Surrogate-model predictions

ML-estimated hybrid DFT (HSE06) predicts that Nb on Y's site next to interstitial Cu in cubic Y2O3 [Ia-3] has an association energy for Nb_Y^{×} + Cu_i′ + e⁻ → (Nb_Y-Cu_i)′′ (positive if bound) of 0.73 eV.
ML-predicted hybrid DFT (HSE06) predicts that F on O's site next to Ta on Ga's site in InGaZnO4 [P2/m] (an ordered alloy) has an association energy for F_O^{•} + Ta_Ga^{••} + 2 e⁻ → (F_O-Ta_Ga)^{•} (positive if bound) of -0.71 eV.
ML-hybrid DFT (HSE06) predicts that substitutional Sr on the Ge site neighboring interstitial Mn in zinc blende Si0.5Ge0.5 [F-43m, No. 216] (an ordered alloy) has an association energy for Sr_Ge′′ + Mn_i^{•} → (Sr_Ge-Mn_i)′ (positive if bound) of 1.22 eV.
ML-predicted hybrid DFT (HSE06) gives Be at a substitutional site neighboring interstitial O in cubic diamond (C) an association energy for p-type limit, EF = Ev (positive if bound) of 4.58 eV.
ML-estimated hybrid DFT (HSE06) predicts that substitutional P on the Si site neighboring interstitial N in alpha-quartz SiO2 [P3221, No. 154] has an association energy for P_Si^{•} + N_i^{••} → (P_Si-N_i)^{•••} (positive if bound) of -1.98 eV.
estimated hybrid DFT (HSE06) gives substitutional Ba on the B site neighboring interstitial H in c-BN an association energy for p-type limit, EF = Ev (positive if bound) of 1.05 eV.
ML-estimated hybrid DFT (HSE06) gives Be on Hf's site next to Zr on Hf's site in HfO2 [Pca21] an association energy for neutral defects (positive if bound) of 0.19 eV.
ML-hybrid DFT (HSE06) gives substitutional Nb on the Al site neighboring interstitial Be in AlN an association energy for Nb_Al′′ + Be_i^{×} → (Nb_Al-Be_i)′′ (positive if bound) of 1.49 eV.
surrogate hybrid DFT (HSE06) gives Ag on Cd's site next to W on Cd's site in zinc-blende CdTe [F-43m] an association energy for n-type limit, EF = Ec (positive if bound) of 0.03 eV.
surrogate hybrid DFT (HSE06) gives interstitial Li neighboring interstitial O in cubic BAs an association energy for neutral defects (positive if bound) of 0.47 eV.
ML-predicted hybrid DFT (HSE06) gives substitutional Ga on the O site neighboring interstitial H in hafnon (HfSiO4) an association energy for Ga_O^{•••} + H_i^{•} → (Ga_O-H_i)^{••••} (positive if bound) of -0.46 eV.
ML-hybrid DFT (HSE06) predicts that substitutional Ag on the Ga site neighboring substitutional Zn on the Ga site in GaAs has an association energy for n-type limit, EF = Ec (positive if bound) of -0.58 eV.
ML-hybrid DFT (HSE06) predicts that Mn on La's site next to P on La's site in hexagonal La2O3 [P-3m1] has an association energy for Mn_La′′ + P_La′′ → (Mn_La-P_La)′′′′ (positive if bound) of 0.39 eV.
surrogate hybrid DFT (HSE06) gives substitutional S on the Se site neighboring interstitial O in 2H-WSe2 [P63/mmc, No. 194] an association energy for S_Se^{×} + O_i^{×} → (S_Se-O_i)^{×} (positive if bound) of 0.28 eV.
ML-estimated hybrid DFT (HSE06) predicts that interstitial H neighboring interstitial vanadium in wurtzite BeO [P63mc, No. 186] has an association energy for H_i^{•} + vanadium_i^{•} → (H_i-vanadium_i)^{••} (positive if bound) of 0.56 eV.
ML-hybrid DFT (HSE06) gives B on Al's site next to interstitial N in θ-Al2O3 [C2/m] an association energy for B_Al^{×} + N_i^{×} → (B_Al-N_i)^{×} (positive if bound) of 0.75 eV.